According to ML-r²SCAN+rVV10, CuTiP₂S₆ (R3, rhombohedral) has a lead of parallel spins over the best other order of -2 meV per magnetic atom. According to ML-r2SCAN, Rb₂UO₂(SeO₃)₂ (P3, trigonal) has a r2SCAN gap without the coupling of 2.45 eV. At the ML-r2SCAN level, PaCrB (Pmma) shows a states at Fermi level with spin-orbit coupling of 0.68 per eV per atom. According to ML-r2SCAN, Li₂Ti₂AsPO₁₀ (Pnma, orthorhombic) has a hole Frohlich coupling of 5.9. According to ML-r2SCAN, ZnCu₇NiAg₆ (I4/mmm, tetragonal) has a plasmonic quality −ε1/ε2 at 633 nm of 1.36. At the ML-r2SCAN level, CaAu₆Al (P4/mmm, tetragonal) shows an absorption of a small sphere in water (400 to 700 nm) of 27.6 μm²/μm³. At the ML-r2SCAN level, YMg18V15Ge (C2/m) shows a hydrostatic bulk modulus of 63 GPa. At the ML-r2SCAN level, Cs2LaHg5Zn2 (I4/mmm) shows a magnetic moment of 0.000 μB per atom. At the ML-r2SCAN level, VIr₂Zn (Fm-3m, cubic) shows a states at Fermi level with spin-orbit coupling of 0.70 per eV per atom. According to ML-r2SCAN, TiV2C (Cmmm) has a density of 5.46 g/cm³. At the ML-HSE06 + spin-orbit coupling level, the interface of Si₁₋ₓGeₓ (x = 0.9375) with Ge on a (001) Si₀.₆₈₇₅Ge₀.₃₁₂₅ substrate shows an estimated first layer's gap of 0.63 eV. According to ML-r2SCAN, YPtAuZn (R3m, rhombohedral) has a rms Fermi velocity of 7.12 ×10⁵ m/s. At the ML-r2SCAN level, BaGdO₃ (Imma, orthorhombic) shows a least unscreened plasma energy over polarisations of 2.23 eV. According to ML-r2SCAN, Hf4PdAs (I422) has a rms Fermi velocity of 2.56 ×10⁵ m/s. According to ML-r²SCAN, against HSE06's band edges, Al on Pt's site in Ba3LaRhPt3O12 (P-1) has a defect's deepest level, from the nearer band edge of 0.55 eV. According to ML-r²SCAN+rVV10, hafnium tellurium niobium oxide glass (Te/(Hf+Te+Nb) = 0.29, Nb/(Hf+Te+Nb) = 0.24) (remark: a learned potential made the glass) has a mean bond length of 2.039 Å. At the ML-r2SCAN level, Sc₆Sn₄B₃Te₂Pd (P4/mmm, tetragonal) shows a wavelength (dip in reflectance) of 508 nm. At the ML-r²SCAN+rVV10 shifted to the HSE06 gap level, Na₂La₂HfTe₆ (C2/m, monoclinic) shows an efficiency of an ideal solar cell 0.5 μm thick by direct absorption of 15.2 %. At the ML-r2SCAN level, Sc2CoSn2 (I41/amd) shows a transverse sound speed of 2.86 km/s. According to ML-r²SCAN+rVV10, AuMgTlTe₃ (Cm, monoclinic) has a Poisson ratio of 0.371. According to ML-r2SCAN, BaScZnAuClF₁₂ (P-1, triclinic) (at 300 K) has a tunnelling percent of conductivity of 29.5. According to ML-r²SCAN shifted to the HSE06 gap, biphosphammite (NH₆PO₄) has a Abbe number of 88. According to ML-r2SCAN, ordered Hf₀.₈₇₅Zr₀.₁₂₅O₂ (P1, triclinic) (at 300 K) has a lattice thermal conductivity in 100 nm grains of 5.5 W/(m K). At the ML-r2SCAN level, TiNb4W2Zn (P4mm) shows a bulk over shear modulus of 3.28. According to ML-r2SCAN, Ti8In3PdAu8 (Cmce) has a mean interband ε2 from 800 to 2500 nm of 39.8. According to ML-r²SCAN+U+rVV10, Tl₃FeF₅ (P2₁2₁2, orthorhombic) has a hydrostatic bulk modulus of 31 GPa. At the ML-r2SCAN level, Ta₄RhB (P4/mcc, tetragonal) shows a bulk over shear modulus of 2.19. According to ML-r2SCAN, ordered Mg₀.₈Zn₀.₂S (R3m, rhombohedral) has a cohesive energy of 3.80 eV/atom. At the ML-r²SCAN with HSE06 band edges level, a Cl-for-O substitution in InGaO₃ (P6₃/mmc, hexagonal) (remark: further charges may be stable) shows a transition level below conduction band (+1/0) of 0.00 eV. According to ML-r2SCAN, La₃SbTe₂ (C2/m, monoclinic) has a width of hyperbolic range of 0.000 eV. According to ML-r2SCAN, LiIr₂W₂O₆ (P-3, trigonal) has a resistivity times mean free path along best axis of 14.1 ×10⁻¹⁶ Ω m². According to ML-r²SCAN+rVV10, CdAc₅Se₈ (F-43m, cubic) has an interband ε2 (5 eV) of 7.72.